Machine-learning estimates, not calculations

compound & space group & system & method & result \\
\hline
monoclinic HfO2 & P21/c & Cu at a Hf site next to Nb on the Hf site & ML-predicted HSE06 & neutral binding energy 3.3 eV \\
GaN & P63mc & Fe(Ga) diffusing via V(Ga) with charge +2, wurtzite & ML-r2SCAN & long-range migration barrier 2.8 eV \\
zincblende silicon carbide & - & substitutional arsenic on the silicon site paired with interstitial vanadium & surrogate HSE & pair binding energy (neutral pair from neutral constituents, > 0 is attractive) 0.52 eV \\